A fitted model's guesses for real and hypothetical materials:

Within ML-r2SCAN, Rb3GdSi2O7 (P6_3/mmc, #194) is found to have an ionic dielectric constant ε_ion of 5.7.
Within ML-r2SCAN, LiBiO2 (P4mm, #99) is found to have an ionic dielectric constant ε_ion of 26.5.
Within ML-r2SCAN, La4Al2Pt2SO14 (C2/c) is found to have an ionic dielectric constant ε_ion of 16.7.
Within ML-r²SCAN+U and HSE06, Ba8Ta3Be2Fe3O22 (P2_1/c, #14) is found to have an ionic dielectric constant ε_ion of 22.9.
Within ML-r²SCAN+U and PBEsol+U, ThCu3Cr4O12 (Im-3, #204) is found to have an ionic dielectric constant ε_ion of 11.5.
Within ML-r²SCAN and r²SCAN+rVV10, YGaTe3 (Cmc2_1, #36) is found to have an ionic dielectric constant ε_ion of 4.27.
Li3VS4 (C2/c, #15) was studied in ML-r2SCAN, where its ionic dielectric constant ε_ion equals 5.5.
Within ML-r2SCAN, V5Zn3In3Fe2Ag2F30 (P312, #149) is found to have an ionic dielectric constant ε_ion of 7.4.
Within ML-r²SCAN and r²SCAN+rVV10, Ag3VS4 (Imm2, #44) is found to have an ionic dielectric constant ε_ion of 1.28.
Within ML-r2SCAN, Sc2TiMoO8 (I-4, #82) is found to have an ionic dielectric constant ε_ion of 26.7.
Within ML-r²SCAN and r²SCAN+rVV10, Li3Nb2FeSiS7 (P222_1, #17) is found to have an ionic dielectric constant ε_ion of 4.35.
Within ML-r²SCAN and HSE06, Gd2MoO5 (P2/m) is found to have an ionic dielectric constant ε_ion of 15.4.